These calculated values have been blurred a little, so none is exact.

Result for Ge on Al's site next to Mg on Al's site in wurtzite AlN (P63mc), approximate PBE0 level, binding energy Eb (isolated defects minus complex) for Ge(Al)′ + Mg(Al)′ ⇌ (Ge(Al)–Mg(Al))′′: -0.48 eV.
Our approximate r²SCAN estimate of the binding energy Eb (isolated defects minus complex) for F(O)• + Lu(Hf)′ ⇌ (F(O)–Lu(Hf))× for a lutetium substitutional on hafnium next to a fluorine substitutional on oxygen in baddeleyite-type HfO₂ is 0.86 eV.
Our approximate HSE estimate of the binding energy Eb (isolated defects minus complex) for EF at the CBM for a vacancy of Ge next to interstitial O in zinc-blende SiGe (F-43m, an ordered alloy) (remark: v_Ge–O_i(-2) can rearrange into a lower defect; the host may rearrange around v_Ge–O_i(-2); v_Ge–O_i can rearrange into a lower defect; v_Ge(-3) can rearrange into a lower defect) is 2.83 eV.
What does approximate HSE give for the binding energy Eb (isolated defects minus complex) for Si(Al)• + Y(Al)× ⇌ (Si(Al)–Y(Al))• of an yttrium substitutional on aluminum next to a silicon substitutional on aluminum in alpha-Al₂O₃ (R3̄c, #167)? about 0.5 eV.
The short answer is that the approximate r²SCAN binding energy Eb (isolated defects minus complex) for Oᵢ′′ + Oᵢ× ⇌ (Oᵢ–Oᵢ)′′ for an oxygen interstitial next to an oxygen interstitial in monoclinic O₂Zr (P2₁/c, #14) is about -0.11 eV.
Estimated binding energy Eb (isolated defects minus complex) for EF at midgap for P on Ge's site next to S on Ge's site in diamond-cubic Ge (Fd-3m) (approximate HSE): about 1.28 eV.
